A fitted model's guesses for possibly hypothetical materials (not simulated directly):

ML-r2SCAN meta-GGA gives a film of crystalline Zr3TaC4 on a-HfO2 (remark: a learned potential made the glass) a unrelaxed work of separation of 1.77 J/m².